# ML estimates for real and hypothetical materials

We ran ML-HSE06 + SOC on GaAs0.375Sb0.625/In0.875Al0.125P on In0.625Al0.375As(001) (remark: this method failed a lab check) and found that its conduction band lineup (In₀.₈₇₅Al₀.₁₂₅P measured from GaAs₀.₃₇₅Sb₀.₆₂₅) is -0.02 eV.

We ran ML-HSE06 + SOC on an In₀.₂₅Ga₀.₇₅Sb/GaAs₀.₄₃₇₅Sb₀.₅₆₂₅ heterostructure, pseudomorphic on In₀.₈₇₅Al₀.₁₂₅As(110) (remark: this method failed a lab check) and found that its conduction band lineup (GaAs₀.₄₃₇₅Sb₀.₅₆₂₅ measured from In₀.₂₅Ga₀.₇₅Sb) is -0.43 eV.

When a Si₀.₆₂₅Ge₀.₃₇₅/Sn heterostructure, pseudomorphic on Ge(001) is calculated with ML-HSE06 + SOC (remark: this method failed a lab check), the conduction band lineup (Sn measured from Si₀.₆₂₅Ge₀.₃₇₅) is 0.43 eV.

When Al0.0625Ga0.9375As0.0625Sb0.9375/InP on GaSb(001) is calculated with ML-HSE06 + SOC (remark: this method failed a lab check), the conduction band lineup (InP measured from Al₀.₀₆₂₅Ga₀.₉₃₇₅As₀.₀₆₂₅Sb₀.₉₃₇₅) is -0.38 eV.

When an Al₀.₆₈₇₅Ga₀.₃₁₂₅P/In₀.₃₁₂₅Al₀.₁₈₇₅Ga₀.₅P heterostructure, pseudomorphic on GaP(001) is calculated with ML-HSE06 + SOC (remark: this method failed a lab check), the conduction band lineup (In₀.₃₁₂₅Al₀.₁₈₇₅Ga₀.₅P measured from Al₀.₆₈₇₅Ga₀.₃₁₂₅P) is 0.21 eV.

We ran ML-HSE06 + SOC on an In₀.₃₁₂₅Ga₀.₆₈₇₅As/In₀.₉₃₇₅Al₀.₀₆₂₅P₀.₆₈₇₅Sb₀.₃₁₂₅ heterostructure, pseudomorphic on AlAs₀.₈₁₂₅Sb₀.₁₈₇₅(110) (remark: this method failed a lab check) and found that its conduction band lineup (In₀.₉₃₇₅Al₀.₀₆₂₅P₀.₆₈₇₅Sb₀.₃₁₂₅ measured from In₀.₃₁₂₅Ga₀.₆₈₇₅As) is 0.19 eV.

We ran ML-HSE06 + SOC on a Hg₀.₅Mg₀.₅S/Al₀.₆₂₅Ga₀.₃₇₅As heterostructure, pseudomorphic on GaAs(110) (remark: this method failed a lab check) and found that its conduction band lineup (Al₀.₆₂₅Ga₀.₃₇₅As measured from Hg₀.₅Mg₀.₅S) is 1.04 eV.

We ran ML-HSE06 + SOC on a Si₀.₆₅₆₂₅Ge₀.₃₄₃₇₅/Si₀.₅Ge₀.₅ heterostructure, pseudomorphic on Si₀.₈₄₃₇₅Ge₀.₁₅₆₂₅(001) (remark: this method failed a lab check) and found that its conduction band lineup (Si₀.₅Ge₀.₅ measured from Si₀.₆₅₆₂₅Ge₀.₃₄₃₇₅) is 0.06 eV.

When Zn0.1875Cd0.8125Se/Zn0.375Mg0.625Se0.875Te0.125 on InP(001) is calculated with ML-HSE06 + SOC (remark: this method failed a lab check), the conduction band lineup (Zn₀.₃₇₅Mg₀.₆₂₅Se₀.₈₇₅Te₀.₁₂₅ measured from Zn₀.₁₈₇₅Cd₀.₈₁₂₅Se) is 0.94 eV.

When a Ge/Si₀.₁₈₇₅Ge₀.₇₅Sn₀.₀₆₂₅ heterostructure, pseudomorphic on ZnSe(001) is calculated with ML-HSE06 + SOC (remark: this method failed a lab check), the conduction band lineup (Si₀.₁₈₇₅Ge₀.₇₅Sn₀.₀₆₂₅ measured from Ge) is 0.04 eV.

We ran ML-HSE06 + SOC on an In₀.₇₅Al₀.₂₅As/Al₀.₅Ga₀.₅As heterostructure, pseudomorphic on GaAs(001) (remark: this method failed a lab check) and found that its conduction band lineup (Al₀.₅Ga₀.₅As measured from In₀.₇₅Al₀.₂₅As) is 0.64 eV.

When an InAs₀.₉₃₇₅Sb₀.₀₆₂₅/AlAs₀.₆₂₅Sb₀.₃₇₅ heterostructure, pseudomorphic on InP(001) is calculated with ML-HSE06 + SOC (remark: this method failed a lab check), the conduction band lineup (AlAs₀.₆₂₅Sb₀.₃₇₅ measured from InAs₀.₉₃₇₅Sb₀.₀₆₂₅) is 1.00 eV.

When an In₀.₅₆₂₅Ga₀.₄₃₇₅P/GaSb heterostructure, pseudomorphic on InAs(001) is calculated with ML-HSE06 + SOC (remark: this method failed a lab check), the conduction band lineup (GaSb measured from In₀.₅₆₂₅Ga₀.₄₃₇₅P) is 0.48 eV.

We ran ML-HSE06 + SOC on In0.375Ga0.625As/Al0.125Ga0.875As on GaAs(001) (remark: this method failed a lab check) and found that its conduction band lineup (Al₀.₁₂₅Ga₀.₈₇₅As measured from In₀.₃₇₅Ga₀.₆₂₅As) is 0.41 eV.

We ran ML-HSE06 + SOC on an In₀.₅₆₂₅Al₀.₁₈₇₅Ga₀.₂₅As/Hg₀.₅₆₂₅Mg₀.₄₃₇₅Te heterostructure, pseudomorphic on CdTe(001) (remark: this method failed a lab check) and found that its conduction band lineup (Hg₀.₅₆₂₅Mg₀.₄₃₇₅Te measured from In₀.₅₆₂₅Al₀.₁₈₇₅Ga₀.₂₅As) is 0.65 eV.

When an In₀.₈₇₅Al₀.₀₆₂₅Ga₀.₀₆₂₅As₀.₉₃₇₅Sb₀.₀₆₂₅/Zn₀.₁₂₅Cd₀.₆₈₇₅Mg₀.₁₈₇₅Se heterostructure, pseudomorphic on InP(001) is calculated with ML-HSE06 + SOC (remark: this method failed a lab check), the conduction band lineup (Zn₀.₁₂₅Cd₀.₆₈₇₅Mg₀.₁₈₇₅Se measured from In₀.₈₇₅Al₀.₀₆₂₅Ga₀.₀₆₂₅As₀.₉₃₇₅Sb₀.₀₆₂₅) is 0.30 eV.